A fitted model's guesses (not simulated directly):

With ML-HSE06+SOC, we obtain for AlAs0.3125Sb0.6875/In0.5Ga0.5As0.3125Sb0.6875 on GaAs0.3125Sb0.6875(001) (remark: this method failed a lab check) a CBM of the second layer relative to the first layer of -0.57 eV.
With ML-r2SCAN+rVV10, we obtain for ML phosphorene in contact with NbN(100) a work of adhesion W$_{adh}$ for rigid separation of 1.57 J m-2.
Calculations on an interstitial Pd atom in AgInGeTe$_4$ (I$\bar{4}$, #82) with an ML model of the study of a defect (r2SCAN+rVV10, against HSE06's band edges) (remark: further charges may be stable) yield a defect formation energy at mid-gap under the most favorable growth conditions of 1.23 eV.
Calculations on a (110)-oriented surface of Tl$_4$Ta$_2$S$_{11}$ (P$\bar{1}$, #2) (from the bulk band edges) with ML-HSE06 hybrid DFT yield a VBM depth below vacuum of 5.36 eV.
Calculations on the Hg$_{0.375}$Cd$_{0.25}$Mg$_{0.375}$S/In$_x$Ga$_{1-x}$As (x = 0.5) heterojunction, pseudomorphic on InP(001) with ML-HSE06+SOC (remark: this method failed a lab check) yield a CBM of the second layer relative to the first layer of -0.03 eV.
Calculations on the (11-20) surface of Ga3HfN4 (P3m1) with ML-RPBE yield a N adsorption energy (RPBE) of 0.74 eV.
Calculations on SeTi2S4 (Fd-3m) with ML-r2SCAN meta-GGA yield a bulk resistivity at room temperature of 95 uOhm cm.
Calculations on SrCdGe (P$\bar{6}$m2, #187) with ML-r2SCAN, from the Fermi surface yield an average plasma frequency of 1.98 eV.
Calculations on Hg in Pt at 800 K with ML-r2SCAN meta-GGA yield a free energy change per solute atom on segregation from the bulk to grain boundaries of -0.31 eV.
With ML-r2SCAN+rVV10, we obtain for the (S_Se + Se_S) defect complex in ordered Mo$_{0.25}$W$_{0.75}$Se$_{1.5}$S$_{0.5}$ (P3m1, #156) (charge: 0) a formation energy of a close antisite pair of -0.19 eV.
With ML-RPBE, we obtain for a (0001)-oriented surface of NiPt$_2$Ag$_{12}$Au$_{21}$ (P$\bar{3}$m1, #164) a H adsorption energy (RPBE) of 0.20 eV.
Calculations on Y4P3As (Cmmm) with ML-r2SCAN meta-GGA yield an estimated energy band gap of 0.00 eV.
Calculations on Ti$_3$Cu$_9$P$_{12}$O$_{46}$ (Pm, #6) with ML-r2SCAN meta-GGA yield a shear modulus of 45.1 GPa.
With ML-r2SCAN meta-GGA, we obtain for Sc in the Cu matrix (T = 900 K) a free energy change per solute atom on segregation from the bulk to grain boundaries of -0.78 eV.
With ML-r2SCAN+rVV10, we obtain for a cubic ZnSe$_2$(100)/hexagonal Ru(0001) stack (remark: this method failed a lab check) a work of separation of 2.58 J m-2.
Calculations on a (11$\bar{2}$0)-oriented surface of Cs$_2$Gd$_4$Cu$_4$Se$_9$ (R$\bar{3}$m, #166) with ML-r2SCAN meta-GGA yield a surface energy per unit area of 0.54 J m-2.